A fitted model's guesses (not calculations).

We ran ML-r2SCAN+U shifted to the HSE06 gap on tetragonal Li2MnV2O7 in P-42_1m and found that its 589 nm refractive index is 2.0.
We ran ML-r2SCAN+rVV10 on trigonal SrCeAgBr6 in P-31c and found that its electron effective mass in the ab plane is 44 m0.
We ran ML-r2SCAN+rVV10 shifted to the HSE06 gap on rhombohedral Ba4As2BrCl in R-3m and found that its long-wavelength Δn is 0.021.
We ran ML-DFT (r2SCAN) on hexagonal Ta6Ti5Si2S20 in P6_322 and found that its absorptive part of the interband relative permittivity at 0.75 eV is 8.